Machine-learning estimates for known or invented materials (not simulated directly):

CaLa$_{3}$Pd$_{3}$ (R$\bar{3}$) by ML-r2SCAN -> ρλ along the most favorable axis 27.6 ×10⁻¹⁶ Ω m²
a-Sn$_{22.8}$Zn$_{8.9}$Nb$_{3.9}$O$_{64.3}$ by ML-r2SCAN+rVV10 (remark: a learned potential made the glass) -> average distance between bonded atoms 2.043 Å